Calculated results with some random noise added

According to approximate HSE, the complex formed by H at an interstitial site and an O self-interstitial in HfO$_{4}$Zr (space group Pc, monoclinic) (modeled as an ordered alloy) has a (2+/1+) thermodynamic transition level below the conduction band edge of 5.02 eV.
At the approximate HSE level, P on Ge's site next to Si on Ge's site in alpha-quartz GeO2 (space group P3121) (remark: P_Ge–Si_Ge(-1) has rearranged away from the named sites; the host may rearrange around P_Ge–Si_Ge(-1)) shows a (1+/1-) thermodynamic transition level below the conduction band edge of 0.33 eV.
At the approximate HSE level, the complex formed by a substitutional Mg impurity at the B site and a vacant B site in zinc-blende BN (remark: Mg_B–v_B(0) can rearrange into a lower defect; Mg_B–v_B can rearrange into a lower defect) shows a (0/1-) thermodynamic transition level below the conduction band edge of 4.08 eV.
At the approximate HSE level, the complex formed by a substitutional Ti impurity at the Hf site and a vacant Si site in hafnon (HfO$_{4}$Si) (remark: Ti_Hf–v_Si(-4) may not be converged; the host may rearrange around Ti_Hf–v_Si(-5); Ti_Hf–v_Si(-5) may not be converged; Ti_Hf–v_Si can rearrange into a lower defect) shows a (4-/5-) thermodynamic transition level below the conduction band edge of 1.46 eV.
According to approximate HSE, the complex formed by a substitutional B impurity at the Si site and a substitutional Cl impurity at the C site in 4H-CSi has a (0/1-) thermodynamic transition level below the conduction band edge of 0.18 eV.